1L tin diselenide supported on tin(100)
functional: ML-r2SCAN+rVV10 with HSE06 band edges
remark: this method failed a lab check
electron injection barrier: 0.1 eV